Predictions of a model fitted to DFT for real and hypothetical materials (not simulated directly):

AlAs0.4375Sb0.5625/In0.6875Al0.3125As0.875Sb0.125 heterojunction, coherently strained to (001)-oriented InP / ML-HSE06+SOC (remark: this method failed a lab check) / valence band offset of the first layer with respect to the second layer: -0.04 eV
K2SrZnP2 in Pmc21 / ML-DFT (r2SCAN) / B0: 32.5 GPa